Surrogate-model predictions

Task: estimate the surrogate DFT-HSE06 result for a nearest-neighbor Liᵢ–Niᵢ pair in monoclinic ZrO₂ (remark: shallow levels aren't counted).
Answer: transition level above valence band (+2/+1) 2.93 eV

Task: estimate the ML-DFT-HSE06 result for a nearest-neighbor Al_Ga–Niᵢ pair in GaN.
Answer: binding energy (positive if they attract) (Fermi level at mid-gap) 0 eV

Q: What does estimated DFT-HSE06 give for a nearest-neighbor Zr_Ga–Zr_Ga pair in β-Ga₂O₃?
A: The binding energy (positive if they attract) (Zr_Ga(+1) + Zr_Ga(+1) → Zr_Ga–Zr_Ga(+2)) is -0.31 eV.

Task: estimate the ML-DFT-HSE06 result for a nearest-neighbor Mn_Al–Ta_Al pair in theta-Al₂O₃ (C2/m, #12).
Answer: binding energy (positive if they attract) (Mn_Al(-1) + Ta_Al(+2) → Mn_Al–Ta_Al(+1)) 1.35 eV

Task: estimate the estimated DFT-HSE06 result for a Be dopant on a Si site neighboring a vanadium dopant on a C site in 4H-SiC (P6₃mc, #186) (remark: shallow levels aren't counted).
Answer: transition level above valence band (+1/0) 0.63 eV

Q: What does ML-predicted DFT-HSE06 give for Be on Si's site next to Li on Si's site in alpha-quartz SiO2 (P3221) (remark: shallow levels aren't counted)?
A: The transition level above valence band (+1/0) is 1.36 eV.

Q: What does estimated DFT-HSE06 give for a nearest-neighbor Liᵢ–Mnᵢ pair in Si (remark: shallow levels aren't counted)?
A: The transition level above valence band (+2/+1) is 0.62 eV.

Task: estimate the ML-estimated DFT-HSE06 result for a nearest-neighbor C_N–Te_N pair in β-Si₃N₄.
Answer: binding energy (positive if they attract) (C_N(+1) + Te_N(+1) → C_N–Te_N(+2)) 0.38 eV

Q: What does estimated DFT-HSE06 give for Hf on Si's site next to a vacancy of O in ZrSiO4 (I41/amd) (remark: shallow levels aren't counted)?
A: The transition level below conduction band (+2/0) is 2.79 eV.

Q: What does surrogate DFT-HSE06 give for a nearest-neighbor F_O–N_O pair in ZnO?
A: The binding energy (positive if they attract) (between neutral defects) is 1.72 eV.

Task: estimate the ML-estimated DFT-HSE06 result for a nearest-neighbor Sr_Hf–W_Hf pair in ferroelectric orthorhombic HfO₂ (remark: shallow levels aren't counted).
Answer: transition level above valence band (0/-1) 3.42 eV

Task: estimate the estimated DFT-HSE06 result for a nearest-neighbor Hf_Al–Coᵢ pair in AlN.
Answer: binding energy (positive if they attract) (Hf_Al(+1) + Co_i(+1) → Hf_Al–Co_i(+2)) -0.41 eV

Q: What does ML-predicted DFT-HSE06 give for a nearest-neighbor Cl_P–Oᵢ pair in InP (remark: shallow levels aren't counted)?
A: The transition level above valence band (+2/0) is 1.07 eV.

Q: What does ML-predicted DFT-HSE06 give for Al on La's site next to P on O's site in hexagonal La2O3 (P-3m1)?
A: The binding energy (positive if they attract) (Al_La(0) + P_O(-1) → Al_La–P_O(-1)) is 0.95 eV.